Estimated by a model fitted to DFT

Q: What does ML-r²SCAN+rVV10 give for Fddd TiSi2(001) on C2/m BaBiO3(010) (remark: this method failed a lab check: work of separation)?
A: The ideal work of separation is 2.53 J m⁻².

Q: What does ML-r²SCAN+rVV10 give for I-4 Zr3Te(100) on P4/nmm ThOTe(001) (remark: this method failed a lab check: work of separation)?
A: The ideal work of separation is 1.2 J m⁻².

Task: estimate the ML-r²SCAN+rVV10 result for Pm-3n Nb3Te(100) on Fm-3m ZrO2(110) (remark: this method failed a lab check: work of separation).
Answer: ideal work of separation 2.6 J m⁻²

Task: estimate the ML-r²SCAN+rVV10 result for the HfSe<sub>2</sub>(0001) [P-3m1]/Na<sub>4</sub>OI<sub>2</sub>(001) [I4/mmm] interface.
Answer: ideal work of separation 0.21 J m⁻²

Task: estimate the ML-r²SCAN+rVV10 result for the W<sub>5</sub>Si<sub>3</sub>(100) [I4/mcm]/YSi<sub>2</sub>(11-20) [P6/mmm] interface.
Answer: ideal work of separation 2.24 J m⁻²

Task: estimate the ML-r²SCAN+rVV10 result for the AuZn(100) [Pm-3m]/InTaO<sub>4</sub>(010) [P2/c] interface (remark: this method failed a lab check: work of separation).
Answer: ideal work of separation 1.63 J m⁻²

Task: estimate the ML-r²SCAN+rVV10 result for the RuSb<sub>2</sub>(101) [Pnnm]/BaBr<sub>2</sub>(100) [Pnma] interface.
Answer: ideal work of separation 0.56 J m⁻²

Q: What does ML-r²SCAN+rVV10 give for the TmNiSb(110) [F-43m]/GaSb(110) [F-43m] interface?
A: The ideal work of separation is 1.94 J m⁻².

Q: What does ML-r²SCAN+rVV10 give for P21/c La2SiO5(100) on R-3m BaGeF6(10-10)?
A: The ideal work of separation is 0.51 J m⁻².

Q: What does ML-r²SCAN+rVV10 give for the Nb<sub>3</sub>Au(110) [Pm-3n]/NaH(100) [Fm-3m] interface (remark: this method failed a lab check: work of separation)?
A: The ideal work of separation is 1.32 J m⁻².

Q: What does ML-r²SCAN+rVV10 give for P6/mmm ScB2(11-20) on I4/mmm SrO2(001) (remark: this method failed a lab check: work of separation)?
A: The ideal work of separation is 5.37 J m⁻².

Task: estimate the ML-r²SCAN+rVV10 result for the Ti<sub>2</sub>GaN(0001) [P6<sub>3</sub>/mmc]/Co<sub>2</sub>MnSi(211) [Fm-3m] interface.
Answer: ideal work of separation 4.71 J m⁻²

Q: What does ML-r²SCAN+rVV10 give for the TmTl(111) [Pm-3m]/Fe<sub>3</sub>Al(111) [Fm-3m] interface?
A: The ideal work of separation is 2.89 J m⁻².

Task: estimate the ML-r²SCAN+rVV10 result for the TiO<sub>2</sub>(112) [I4<sub>1</sub>/amd]/Bi<sub>2</sub>TeO<sub>5</sub>(100) [Aem2] interface.
Answer: ideal work of separation 0.52 J m⁻²

Q: What does ML-r²SCAN+rVV10 give for the Fe(110) [Im-3m]/HfSi(001) [Pnma] interface?
A: The ideal work of separation is 3.37 J m⁻².

Q: What does ML-r²SCAN+rVV10 give for the TiW(110) [Fd-3m] [bcc (110)]/Ni<sub>2</sub>Ge(001) [Pnma] interface?
A: The ideal work of separation is 5.02 J m⁻².

Task: estimate the ML-r²SCAN+rVV10 result for the IrO<sub>2</sub>(100) [P4<sub>2</sub>/mnm]/Sr(10-10) [P6<sub>3</sub>/mmc] interface.
Answer: ideal work of separation 4.87 J m⁻²

Q: What does ML-r²SCAN+rVV10 give for the Cu<sub>15</sub>Si<sub>4</sub>(110) [I-43d]/YbPd(110) [Pm-3m] interface?
A: The ideal work of separation is 2.86 J m⁻².

Task: estimate the ML-r²SCAN+rVV10 result for the Ti<sub>6</sub>O(0001) [P-31c]/ZrSiSe(001) [P4/nmm] interface.
Answer: ideal work of separation 2.65 J m⁻²

Task: estimate the ML-r²SCAN+rVV10 result for Ti(0001) on MoB2(01−12) (rhombohedral MoB2 structure) (remark: this method has passed no lab check, and failed one on pairs that react).
Answer: ideal work of separation 5.95 J m⁻²

Task: estimate the ML-r²SCAN+rVV10 result for Ga(010) on CoSi(110) (FeSi structure) (remark: this method has passed no lab check, and failed one on pairs that react).
Answer: ideal work of separation 2.17 J m⁻²

Q: What does ML-r²SCAN+rVV10 give for the PbTe(100) [Fm-3m]/SiC<sub>2</sub>N<sub>4</sub>(110) [Pn-3m] interface?
A: The ideal work of separation is 0.22 J m⁻².

Q: What does ML-r²SCAN+rVV10 give for the Ta<sub>2</sub>N(10-10) [P-31m]/BiGaO<sub>3</sub>(001) [Pcca] interface (remark: this method failed a lab check: work of separation)?
A: The ideal work of separation is 2.58 J m⁻².

Q: What does ML-r²SCAN+rVV10 give for the GaN(110) [F-43m]/Ca<sub>4</sub>As<sub>2</sub>O(101) [I4/mmm] interface?
A: The ideal work of separation is 1.36 J m⁻².